triclinic MgNa2Se4Sn(100) (P1) was studied in ML-r²SCAN, where its γ_surf equals 0.28 J/m². orthorhombic Co2RhSe4(110) (Imma) was studied in ML-r²SCAN+rVV10, where its γ_surf equals 0.99 J/m². The (021) surface of KClO4 (Pnma) was studied in ML-r²SCAN, where its γ_surf equals 0.18 J/m². The (110) surface of Zr4SnIn3 (P4/mmm) was studied in ML-r²SCAN, where its γ_surf equals 1.30 J/m². orthorhombic In5MnPd6(010) (Cmmm) was studied in ML-r²SCAN, where its γ_surf equals 1.03 J/m². Within ML-r²SCAN+rVV10, monoclinic Rb4Te5Zn(11-1) (C2/c) is found to have a γ_surf of 0.25 J/m². Within ML-r²SCAN, cubic Pd5Ti(210) (F-43m) is found to have a γ_surf of 1.79 J/m². monoclinic GaS4SrY(101) (P2_1/m) was studied in ML-r²SCAN, where its γ_surf equals 0.47 J/m². triclinic C8H8O2Se(001) (P-1) was studied in ML-r²SCAN, where its γ_surf equals 0.04 J/m². monoclinic MoNb3Ta6(100) (P2_1/m) was studied in ML-r²SCAN+rVV10, where its γ_surf equals 2.91 J/m². The (10-10) surface of Ta2Nb9S6 (P-62m) was studied in ML-GGA-PBEsol, where its γ_surf equals 1.29 J/m². Within ML-r²SCAN, the (001) surface of TiNbBi2 (P-4m2) is found to have a γ_surf of 0.09 J/m². Within ML-r²SCAN, the (21-31) surface of CaNi3PtB (P6/mmm) is found to have a γ_surf of 1.84 J/m². orthorhombic CuKLu2S4(010) (Cmcm) was studied in ML-r²SCAN+rVV10, where its γ_surf equals 0.59 J/m². hexagonal Cs3Na(10-10) (P6_3/mmc) was studied in ML-r²SCAN+rVV10, where its γ_surf equals 0.10 J/m². orthorhombic O2SeZn3(010) (Cmc2_1) was studied in ML-r²SCAN, where its γ_surf equals 0.63 J/m². tetragonal CdCu2Zr(001) (P4/mmm) was studied in ML-r²SCAN, where its γ_surf equals 1.44 J/m². Within ML-r²SCAN, rhombohedral Cu3Mn2Ti5(11-20) (R-3m) is found to have a γ_surf of 1.88 J/m². hexagonal BiPbPt2(30-31) (P-6m2) was studied in ML-r²SCAN+rVV10, where its γ_surf equals 1.02 J/m². Within ML-r²SCAN+rVV10, tetragonal Cd2SeTe(110) (P-4m2) is found to have a γ_surf of 0.40 J/m². monoclinic Ga2GeNiOsTc(10-1) (C2) was studied in ML-r²SCAN, where its γ_surf equals 1.76 J/m². Within ML-r²SCAN, monoclinic Ba15MnO16(021) (Cm) is found to have a γ_surf of 0.49 J/m². The (001) surface of Ca2GeN2 (Cmce) was studied in ML-r²SCAN, where its γ_surf equals 0.81 J/m². Within ML-r²SCAN+rVV10, orthorhombic CoFeSe3(010) (Cmcm) is found to have a γ_surf of 0.52 J/m².